Estimates, from a fitted model

Columns: ML-estimated bulk modulus [GPa]; ML-estimated heat of formation [eV per atom]; ML-estimated mean atomic volume [Å³/atom]; ML-estimated hardness [GPa]; ML-estimated thermal conductivity λ [W/(m K)]
SrFe₂Al₉, 82 -0.27 17.40 5.8 6.5
(NH4)3SbO8, 18.6 -0.80 8.91 0.51 1.09
Na₄P₂₄, 21.9 -0.17 22.0 2.9 3.14
Zr0.78Ti0.22CoSb, 133 -0.76 18.23 7.9 11.6
Mg₀.₀₄Nb₀.₉₆B₂, 290 -0.74 9.01 26 85
Ir₀.₆₉Os₀.₃₁, 373 -0.02 14.02 3.7 101
Os₂C₃, 394 0.16 9.77 23 50
CeNiBi, 74 -0.76 24.2 3.6 2.34
Ni₃MoO₆, 161 -1.56 10.37 7.7 4.49
KBiO₃, 56 -1.30 16.63 1.3 3.14
BaK₂C₂O₆, 37.5 -2.22 15.26 1.9 1.36
La₀.₂₆Ca₀.₇₄MnO₃, 181 -2.69 10.82 11 2.99
KTbSe₂, 39.2 -2.00 29.0 1.6 2.67
CsCOP, 14.8 -0.91 26.2 2.1 1.55
FBr, 9.6 -0.58 21.9 0.75 1.32
Na₀.₀₄Li₀.₉₆F, 66 -3.19 8.48 1.0 8.1